Surrogate-model predictions

When zirconium in place of one gallium atom beside carbon in place of one nitrogen atom in wurtzite GaN (P63mc) is calculated with surrogate HSE06, the binding energy (Fermi level at mid-gap) is 0.5 eV. When the Cd_Si-Sn_Si complex in silicon is calculated with ML-estimated HSE06 (remark: shallow levels aren't counted), the transition level above valence band (+1/0) is 0.11 eV. When Be on Al's site next to a vacancy of O in α-Al2O3 is calculated with surrogate HSE06 (remark: shallow levels aren't counted), the transition level above valence band (+2/+1) is 0.41 eV. When mobile interstitial N [+1] in HfZrO4 (Pc) (ordered ferroelectric) is calculated with estimated r2SCAN, the energy barrier for diffusion (excluding formation) is 1.17 eV.